Estimates, from a fitted model

For each compound: ML-estimated energy gap [eV]; ML-estimated modulus of compression [GPa]
AgTmEuS3 (space group Cmcm, no. 63): 1.98, 59
Ti3K4Se14: 1.46, 20
Cu1.001In3.0702Ga1.3158Se8.613: 1.38, 38
Cd3Se2Br2: 2.42, 28
Tl2ZnCl4 (space group P4/mmm): 4.12, 17
SrS3: 2.48, 42
Nb0.1V1.9O5: 2.16, 69
LiLa2NbO6: 4.02, 100